# ML estimates for materials that may not exist

Within ML-r²SCAN, a neutral Sb vacancy (V(Sb)) in SrLaZnSbO₆ (space group P-1, #2) (Sb-rich) is found to have a formation energy of 10.6 eV.
A neutral Ga vacancy (V(Ga)) in Mg₂₈NbGaAg₂ (space group Amm2, #38) (Ga-rich) was studied in ML-r²SCAN, where its formation energy equals 1.2 eV.
A neutral Pd vacancy (V(Pd)) in Mg₂Pd₃Si (space group Cmmm, #65) (Pd-rich) was studied in ML-r²SCAN, where its formation energy equals 1.4 eV.
A neutral Zn vacancy (V(Zn)) in Sr₂ZnGe₂OTe₆ (space group P-42₁m, #113) (Zn-rich) was studied in ML-r²SCAN, where its formation energy equals 2.4 eV.
A neutral Po vacancy (V(Po)) in Y₂CaPo₄ (space group Fd-3m, #227) (Po-rich) was studied in ML-r2SCAN+rVV10, where its formation energy equals 3.5 eV.
Within ML-r²SCAN, a neutral O vacancy (V(O)) in PbZr₁₅O₃₂ (space group P-4m2, #115) (O-rich) is found to have a formation energy of 1.7 eV.
A neutral S vacancy (V(S)) in CaW₃S₄ (space group P-1, #2) (S-rich) was studied in ML-r2SCAN+rVV10, where its formation energy equals 3.6 eV.
Within ML-r²SCAN, a neutral O vacancy (V(O)) in Sr₄Ga₆WO₁₆ (space group I-43m, #217) (O-rich) is found to have a formation energy of 3.9 eV.
A neutral Ni vacancy (Vac(Ni)) in NiV₂S₄ (space group C2/m, #12) (Ni-rich) was studied in ML-r²SCAN, where its formation energy equals 0.9 eV.
Within ML-r2SCAN+rVV10, a neutral Te vacancy (V(Te)) in Sr₈Pb₃SbTe₂ (space group P1, #1) (Te-rich) is found to have a formation energy of 4.4 eV.
A neutral N vacancy (V(N)) in CaTiN₂ (space group R-3m, #166) (N-rich) was studied in ML-r²SCAN, where its formation energy equals 2.1 eV.
Within ML-r²SCAN, a neutral O vacancy (V(O)) in TlTiWO₅F (space group Ima2, #46) (O-rich) is found to have a formation energy of 4.9 eV.